Estimates, from a fitted model

Table. ML-estimated highest optical phonon frequency [cm-1].
ScAsO4 (I4_1/amd) 924
Sr1.2Ba1.8ScRhO6 621
Nd2SiO4(GeN2) 1017
Cu2N2O5Te2 1080
Sr10AgAs7O28 918
K4MgP2 406
Cs2NaY0.98Pd0.02Cl6 286
CSBr 1392
Cs2AgBr3 141
PbWSe4 309
CaIr0.47Pt0.53O3 675
RbClF6 672
Bi2Nb4CoO14 888
EuCuO3 (Pnma) 571
SiTi2 426
Zr0.09Ir0.91O2 775
PbBrCl 204
Sr2Fe0.4Ni0.6TeO6 756
VCoP2 458
Ca2CoNbO6 805
Mn0.014Al0.336Fe2.41O4 723
CsPrSe 160
Cd2GeS3 324
K3SbS3 (P2_13) 322
AlC 877
Sr6Zn5Te3O20 739
Ti1.0104Hf0.0068Zr0.0029Si0.9709As0.0073O4 1057
Li2La2Ti3S10 441
Mn0.5Fe0.5CO3 1434
YbInSe4 225
Co7.5As4Cl1.5I4.5 381
Fe2Ga2O5 (P-1) 713